These calculated values have been blurred a little, so none is exact.

Approximate r2SCAN puts the migration barrier (in all three dimensions) for O-vacancy-assisted migration of O-site Cl in bixbyite yttrium(III) oxide (3+ charge state) at about 1.73 eV.
The entry for a nearest-neighbor Zn_Ga–Zn_Ga pair in monoclinic IGZO (P2/m, #10, alloy in an ordered configuration) records the approximate HSE06 binding energy (positive if they attract) (between neutral defects) as about -0.21 eV.
Within the approximate r2SCAN+rVV10 with HSE06 band edges approximation, the hole barrier from the lower sheet into the upper for SiH/WS₂ bilayer (remark: this method failed a lab check: barrier for holes) takes the value -0.34 eV.
The approximate HSE06+SOC number for the hole barrier from the first layer into the second of Si0.75Ge0.25/Si0.9375Ge0.0625 on Si(001) is 0.3 eV.
This section concerns 1L MoSSe (Se side down) in contact with Ru(101̄0) (remark: this method failed a lab check: a barrier's change between two contacts, against spectra), whose hole barrier in approximate r2SCAN+rVV10 with HSE06 band edges is about 1.3 eV.
Approximate HSE06 predicts the segregation energy (from the interior of Si) for the Si₀.₅Ge₀.₅/Si(110) heterostructure with an interfacial Ge or Si atom replaced by Mg (sheet concentration of 1.19×10¹⁴ atoms/cm²) (remark: another sort of site lies lower; the alloy is an ordered stand-in) to be about -0.51 eV.
Result for a film of rock-salt ErAs(100) on cubic GaP(100) (remark: this method failed a lab check: work of separation), approximate r2SCAN+rVV10 level, work of separation: 0.92 J/m².
When the hydrogen interstitial defect at the interface formed by GaAs on the (001) face of germanium (sheet concentration of 1.55×10¹⁴ atoms/cm²) (remark: another sort of site lies lower) is treated with approximate HSE06, the energy relative to the main interface site (as an interstitial, in the interior of GaAs) is about 0.39 eV.
Estimated segregation energy (from the interior of Si0.5Ge0.5) for the oxygen interstitial defect at the interface formed by Si₀.₅Ge₀.₅ on the (111) face of silicon (sheet concentration of 1.95×10¹⁴ atoms/cm²) (remark: the alloy is an ordered stand-in) (approximate r2SCAN): 0.06 eV.
Checked the approximate HSE06 segregation energy (from the interior of Al0.25Ga0.75N) for Cd incorporated on Al or Ga sites at the Al₀.₂₅Ga₀.₇₅N/GaN(0001) heterojunction interface (sheet concentration of 2.85×10¹⁴ atoms/cm²) and got 0.0 eV.
